Machine-learning estimates, not calculations

Q: What does ML-predicted r²SCAN+rVV10 give for Ccce AuSn4(010) on Immm Na2PtO2(001) (remark: this method failed a lab check: work of separation)?
A: The W_sep is 0.5 J/m².

Q: What does ML-predicted r²SCAN+rVV10 give for the PrMg2(100) [Fd-3m]/TaMoN(001) [P4/nmm] interface?
A: The W_sep is 2 J/m².

Task: estimate the ML-predicted r²SCAN+rVV10 result for the NdHg(100) [Pm-3m]/ZrPtGe(001) [Pnma] interface.
Answer: W_sep 3.3 J/m²

Task: estimate the ML-predicted r²SCAN+rVV10 result for P63/mmc Ta2AlC(0001) on P6/mmm MgB2(0001).
Answer: W_sep 8.2 J/m²

Task: estimate the ML-predicted r²SCAN+rVV10 result for Pm-3m MgPd(110) on P42/nmc HfO2(100) (remark: this method failed a lab check: work of separation).
Answer: W_sep 1.3 J/m²

Q: What does ML-predicted r²SCAN+rVV10 give for P63/mmc Zr(0001) on P63mc CdS(0001)A (remark: this method failed a lab check: work of separation)?
A: The W_sep is 2.8 J/m².

Q: What does ML-predicted r²SCAN+rVV10 give for the LaCd(110) [Pm-3m]/yttrium disilicide (10-11) [P6/mmm] interface?
A: The W_sep is 2 J/m².

Q: What does ML-predicted r²SCAN+rVV10 give for the AuZn(100) [Pm-3m]/silver bromide (100) [Fm-3m] interface (remark: this method failed a lab check: work of separation)?
A: The W_sep is 1.1 J/m².

Q: What does ML-predicted r²SCAN+rVV10 give for the CuBSe2(110) [I-42d]/barium hexafluorotitanate (01-12) [R-3m] interface?
A: The W_sep is 0.3 J/m².

Task: estimate the ML-predicted r²SCAN+rVV10 result for the NbAu2(10-11) [P6/mmm]/lanthanum niobate (110) [C2/c] interface (remark: this method failed a lab check: work of separation).
Answer: W_sep 1.2 J/m²

Task: estimate the ML-predicted r²SCAN+rVV10 result for the vanadium phosphide (10-10) [P6_3/mmc]/lanthanum copper oxysulfide (001) [P4/nmm] interface (remark: this method failed a lab check: work of separation).
Answer: W_sep 1.3 J/m²

Task: estimate the ML-predicted r²SCAN+rVV10 result for the zinc gallium telluride (001) [I-4]/copper aluminum ditelluride (001) [I-42d] interface.
Answer: W_sep 0.8 J/m²

Task: estimate the ML-predicted r²SCAN+rVV10 result for the titanium disilicide (111) [Fddd]/LuMg(110) [Pm-3m] interface.
Answer: W_sep 2.7 J/m²

Q: What does ML-predicted r²SCAN+rVV10 give for P63/mmc TaS2(0001) on P4/nmm AgLaOS(001) (remark: this method failed a lab check: work of separation)?
A: The W_sep is 1 J/m².

Q: What does ML-predicted r²SCAN+rVV10 give for the zinc diselenide (100) [Pa-3]/PtGeSe(010) [Pca2_1] interface?
A: The W_sep is 1.1 J/m².

Q: What does ML-predicted r²SCAN+rVV10 give for P6/mmm CoSn(10-10) on P63/mmc Ti3SiC2(0001)?
A: The W_sep is 4.3 J/m².